Rough figures, taken from calculations and perturbed at random

The Al_Sn-In_Sn complex in rutile SnO2 was studied in approximate HSE06, where its binding energy (positive if they attract) (Al_Sn(-1) + In_Sn(-1) → Al_Sn–In_Sn(-2)) equals -0.19 eV.
One H atom in an interstitial position and a single P atom replacing Si on neighbouring sites in 3C-SiC (F-43m) was studied in approximate HSE06, where its neutral complex dissociation energy equals 1.33 eV.
Within approximate HSE06, Mg(B) diffusing via V(B) carrying total charge -4 in BN (zinc-blende) (remark: The guest and the vacancy have formal charges of one sign, so they may repel, and be kept together only by the definition) is found to have a migration enthalpy (in all three dimensions) of 2.84 eV.
Substitutional Cr on the Ni sublattice diffusing with a Ni vacancy in Ni (Fm-3m) (fcc) was studied in approximate r2SCAN, where its migration barrier (in all three dimensions) equals 1.17 eV.
Within approximate HSE06, the Mo_W-V_W pair in 2H-WS2 (P63/mmc) is found to have a binding energy of the complex formed via Mo_W(0) + v_W(-2) → Mo_W–v_W(-2) of 0.02 eV.
Within approximate HSE06, a complex of the S_O substitutional defect and Si at a site normally held by Ga at nearest-neighbour separation in monoclinic Ga2O3 is found to have a complex binding energy with E_F at the conduction band's bottom of -0.32 eV.
Within approximate HSE06, one B atom in place of a host Si atom with Ti on the Hf sublattice as its nearest neighbour in hafnon, HfSiO4 is found to have a reaction energy gain for B_Si(-1) + Ti_Hf(-1) → B_Si–Ti_Hf(-2) of -0.34 eV.
Within approximate HSE06, substitutional C on the N site and the H_i defect side by side in w-AlN is found to have a binding energy (positive if they attract) (C_N(-1) + H_i(+1) → C_N–H_i(0)) of 1.66 eV.
Al on Hf's site next to Y on Hf's site in HfO2 (Pca21) was studied in approximate HSE06 (remark: the host may rearrange around Al_Hf–Y_Hf(+2); the host may rearrange around Al_Hf–Y_Hf(+1)), where its CBM-referenced depth of ε(+2/+1) equals 5.28 eV.
The Y_Zr-V_O complex in HfZrO4 (Pc) (an ordered alloy) was studied in approximate HSE06, where its complex binding energy, Y_Zr(-1) + v_O(0) → Y_Zr–v_O(-1) equals -0.09 eV.
The interstitial S atom carrying total charge +2 in wurtzite ZnO was studied in approximate r2SCAN, where its migration barrier (within the (0 0 1) plane) equals 0.74 eV.
Within approximate HSE06, a complex of Bi at a Si site and interstitial C in diamond cubic Si (Fd-3m) (remark: the host may rearrange around Bi_Si–C_i(-1)) is found to have an equilibrium binding energy at the conduction band's bottom of 1.2 eV.
Within approximate r2SCAN, migration of interstitial silver in CaF2 (Fm-3m) (fluorite-type, charge 0, unpaired electrons: 1) is found to have a kinetic barrier to long-range diffusion (in all three dimensions) of 0.92 eV.
Li substituting for Mg and the Na_Mg substitutional defect on neighbouring sites in rock-salt MgO was studied in approximate HSE06, where its CBM-referenced depth of ε(0/-1) equals 5.52 eV.
Within approximate HSE06, Cl on Te's site next to N on Te's site in ZnTe (F-43m) is found to have a charge-neutral pair binding energy of 2.35 eV.
Within approximate HSE06, vacancy-mediated Be_In (V_In partner) [-4] in In2O3 (Ia-3) (bixbyite) (remark: The guest and the vacancy have formal charges of one sign, so they may repel, and be kept together only by the definition) is found to have a hopping barrier for long-range diffusion (in all three dimensions) of 1.77 eV.
Within approximate HSE06, the Cl_O-Ge_Al pair in alpha-Al2O3 (R-3c) is found to have a binding energy (positive if they attract) (Cl_O(+1) + Ge_Al(-1) → Cl_O–Ge_Al(0)) of 1.15 eV.
A complex of substitutional As on the Ge site and Sb substituting for Ge at nearest-neighbour separation in rutile GeO2 (P42/mnm) was studied in approximate HSE06, where its energy lowering upon pairing, As_Ge(-1) + Sb_Ge(+1) → As_Ge–Sb_Ge(0) equals 0.33 eV.
Co migration by the interstitial mechanism in ZnS (F-43m) (zinc-blende, charge +2, unpaired electrons: 3) was studied in approximate HSE06, where its migration barrier (in all three dimensions) equals 0.29 eV.
The Ni interstitial in the +1 charge state in rhombohedral LaAlO3 (unpaired electrons: 1) was studied in approximate HSE06, where its migration barrier (in all three dimensions) equals 1.76 eV.
Al at a Si site next to a F atom occupying an O site in ZrSiO4 (I41/amd) was studied in approximate HSE06, where its location of ε(+1/0) above the valence band edge equals 0.22 eV.
Within approximate HSE06, Ca on Zr's site next to Nb on Zr's site in monoclinic ZrO2 (P21/c) is found to have a binding energy (positive if they attract) (Ca_Zr(-2) + Nb_Zr(+1) → Ca_Zr–Nb_Zr(-1)) of 0.67 eV.
The nearest-neighbour pair of one Si atom in place of a host Ga atom and the H_i defect in wurtzite GaN was studied in approximate HSE06, where its Fermi-level-dependent binding energy at the conduction band's bottom equals 0.5 eV.
Within approximate HSE06, Li substituting for Zn with a single Sn atom replacing Ga as its nearest neighbour in crystalline InGaZnO4, with Ga and Zn ordered in rows is found to have a binding energy (positive if they attract) (Li_Zn(+1) + Sn_Ga(+1) → Li_Zn–Sn_Ga(+2)) of -0.08 eV.